Surrogate-model predictions

Formula & Theory & Remark & Result \\
\hline
Pmmn Cu3Al(001) on Fm-3m ScSb(100) & surrogate r2SCAN+rVV10 & - & separation work 1.76 J/m2 \\
MoN-terminated δ-MoN-structured MoN (11$\bar{2}$0) covered by Ca (111) & surrogate r2SCAN+rVV10 & this method has passed no lab check, and failed one on pairs that react & ideal work of separation (W$_{sep}$) 2.41 J/m2 \\